Compound, Symmetry, Theory, Remark, Result
SrCo(PO4)2, "R-3, No. 148", ML-r2SCAN+U, -, estimated bandgap 1.29 eV
Mo(110) on PtCoO2(01−12) (delafossite structure), -, ML-r2SCAN+rVV10, this method failed a lab check, interface separation energy 3.67 J/m^2
scheelite-type CaWO4 (001) covered by Ru (0001), -, ML-r2SCAN+rVV10 with HSE06 band edges, -, E_c − E_F at the interface 1.46 eV
Ti (10-11) (P63/mmc)/MgAl2O4 (110) (Fd-3m), -, ML-r2SCAN+rVV10, this method failed a lab check, work of separation per unit area 2.47 J/m^2
Na4Ag2O(110) surface, "I4/mmm, No. 139", ML-r2SCAN+rVV10, -, vacuum work function 2.23 eV
Ta2N (10-10) (P-31m)/NaCl (100) (Fm-3m), -, ML-r2SCAN+rVV10, this method failed a lab check, work of separation per unit area 0.82 J/m^2
interface between a-La0.8Nb0.2O1.7 and InP, -, ML-r2SCAN with hybrid band edges, a learned potential made the glass; this method failed a lab check, conduction-band offset ΔE_c (insulator relative to the semiconductor) 2.45 eV
beta-plutonium sesquioxide, -, ML-r2SCAN+U, -, formation enthalpy -3.51 eV atom⁻¹
Al0.4375Ga0.5625Sb/InSb on InAs(110), -, ML-HSE06 + spin-orbit coupling, this method failed a lab check, valence band offset E_v(first layer) − E_v(second layer) -0.53 eV
"MgSe (100) (Fm-3m)/Si (100) (Fd-3m) interface, coincidence cell 3", -, ML-r2SCAN+rVV10 with HSE06 band edges, -, valence band offset E_v(film) − E_v(substrate) -1.59 eV
La2NiZrO6, "P21/c, No. 14", "ML-HSE06, on the structure from r2SCAN+U", -, high-frequency dielectric constant ε_∞ 4.48
RhPd3Pt8(2-10) surface, "P1, No. 1", "ML-BEEF-vdW, on RPBE's structures", -, BEEF-vdW nitrogen adsorption energy E_ads 0.08 eV
TaVMn2(211) surface, "Fm-3m, No. 225", ML-r2SCAN meta-GGA, -, vacuum work function 3.92 eV
amorphous Na72Al14Zr12Mg2 oxide, -, ML-r2SCAN meta-GGA, a learned potential made the glass, static dielectric constant 9.6
LuS (100) (Fm-3m)/RbCl (110) (Fm-3m) interface, -, ML-r2SCAN+rVV10 with HSE06 band edges, this method failed a lab check, E_c − E_F at the interface 0.43 eV
Au2CoCr3S8, "R-3m, No. 166", ML-r2SCAN meta-GGA, -, unscreened plasma frequency 1.76 eV
RbInO2, "P63/mmc, No. 194", ML-r2SCANh, without LO-TO splitting, highest-frequency Γ mode without LO–TO splitting 530 1/cm
Ca3SnO (100) (Pm-3m)/YPtSb (110) (F-43m) interface, -, ML-r2SCAN+rVV10 with HSE06 band edges, -, valence band offset E_v(film) − E_v(substrate) 0.30 eV
Ba2Tb3FeNi2O10, P4/nmm, ML-GW (G₀W₀@r2SCAN), 4f levels left out, estimated bandgap 2.28 eV
"amorphous SiYON (29.8 at.% Si, 8.9 at.% Y, 38 at.% O and 23.3 at.% N)", -, ML-r2SCAN meta-GGA, a learned potential made the glass, formation energy per atom -2.33 eV atom⁻¹
"junction between β-Al0.5In0.25Ga1.25O3 and β-Al1.5In0.25Ga0.25O3, (010) orientation, at the in-plane lattice constant of β-Al0.25Ga1.75O3", -, an ML model of a dielectric-dependent hybrid + spin-orbit coupling, this method failed a lab check, valence band offset E_v(first layer) − E_v(second layer) 0.30 eV
CuTiTe2(0001) surface, "P-62c, No. 190", ML-r2SCAN meta-GGA, -, vacuum work function 4.26 eV
Sb4As2Se3, "P-6m2, No. 187", ML-r2SCAN+rVV10, -, estimated bandgap 0.00 eV
Cs2SnTe4, "P-1, No. 2", ML-r2SCAN+rVV10, -, m_h 1.75 m_0